Estimated by a model fitted to DFT

Fm-3m TbAs(100) on a R3m KNO3(11-20) substrate by surrogate r2SCAN+rVV10 (remark: this method failed a lab check: work of separation) => work of separation (WoS) 0.7 J/m²
Ce(001) on MgB-ended MgB2(10−14) (aluminium diboride structure) by surrogate r2SCAN+rVV10 (remark: this method has passed no lab check, and failed one on pairs that react) => interfacial cleavage energy 3 J/m²
I4/mcm Pt3Ge(101) on a Fd-3m LaRh2(111) substrate by surrogate r2SCAN+rVV10 => work of separation (WoS) 3.4 J/m²
Pm-3n Nb3Au(111) on a Fd-3m C(100) substrate by surrogate r2SCAN+rVV10 (remark: this method failed a lab check: work of separation) => work of separation (WoS) 6 J/m²
Cmcm ScGe(010) on a R3c Ag3AsS3(11-20) substrate by surrogate r2SCAN+rVV10 (remark: this method failed a lab check: work of separation) => work of separation (WoS) 1.3 J/m²
P-6m2 NbN(10-11) on a R-3m SnSb2Te4(0001) substrate by surrogate r2SCAN+rVV10 (remark: this method failed a lab check: work of separation) => work of separation (WoS) 1.8 J/m²
I4/m Zr5Te4(100) on an I4/mmm WSi2(001) substrate by surrogate r2SCAN+rVV10 => work of separation (WoS) 1.1 J/m²
Fm-3m LaSb(100) on a P4/nmm BaHBr(001) substrate by surrogate r2SCAN+rVV10 (remark: this method failed a lab check: work of separation) => work of separation (WoS) 0.7 J/m²
Sr-terminated SrZrO3(010) with a Ba(110) overlayer by surrogate r2SCAN+rVV10 (remark: this method failed a lab check: a work of adhesion's change between two substrates) => interfacial cleavage energy 0.8 J/m²
P4/mmm CoPt(001) on an I4/mcm Mo5Si3(100) substrate by surrogate r2SCAN+rVV10 => work of separation (WoS) 4.9 J/m²
zinc blende-type BN(110) with an In(101) overlayer by surrogate r2SCAN+rVV10 (remark: this method failed its lab check) => interfacial cleavage energy 0.6 J/m²
Pm-3n Mo3Ge(100) on a Pnma Ca2Si(001) substrate by surrogate r2SCAN+rVV10 (remark: this method failed a lab check: work of separation) => work of separation (WoS) 2.3 J/m²
P-3m1 Mg3Nb6O11(0001) on a Fm-3m Cs2SnCl6(111) substrate by surrogate r2SCAN+rVV10 => work of separation (WoS) 0.8 J/m²
P6_3/mmc Ti(0001) on a P6_222 NbSi2(0001) substrate by surrogate r2SCAN+rVV10 => work of separation (WoS) 4.6 J/m²
Cmcm CaSO4(100) on C2/m CuNbO3(110) by surrogate r2SCAN+rVV10 => work of separation (WoS) 0.9 J/m²
Pnma SrRuO3(100) on a Pnma Sb2S3(100) substrate by surrogate r2SCAN+rVV10 (remark: this method failed a lab check: work of separation) => work of separation (WoS) 1.1 J/m²
Ta3N5(110) with a Ca(111) overlayer by surrogate r2SCAN+rVV10 (remark: this method failed its lab check) => interfacial cleavage energy 1.9 J/m²
P6_3/mmc Ho(10-11) on a Pbcn V2C(010) substrate by surrogate r2SCAN+rVV10 => work of separation (WoS) 3.8 J/m²
I4_1md NbAs(103) on a P4/mmm Ca3BN3(110) substrate by surrogate r2SCAN+rVV10 (remark: this method failed a lab check: work of separation) => work of separation (WoS) 1.1 J/m²
F-43m LiAlSi(100) on P4mm BaTiO3(100) by surrogate r2SCAN+rVV10 => work of separation (WoS) 2.2 J/m²
F-43m BeTe(111)A on a F-43m GaAs(111)A substrate by surrogate r2SCAN+rVV10 => work of separation (WoS) 1.2 J/m²
I4_1/a CaWO4(112) on a R-3m SnSb2Te4(0001) substrate by surrogate r2SCAN+rVV10 => work of separation (WoS) 0.3 J/m²
Pm-3m Ti3AlC(100) on R-3m KHoS2(10-14) by surrogate r2SCAN+rVV10 (remark: this method failed a lab check: work of separation) => work of separation (WoS) 1.7 J/m²
Pm-3m YbIn(110) on an Immm Nb3B4(001) substrate by surrogate r2SCAN+rVV10 => work of separation (WoS) 3.2 J/m²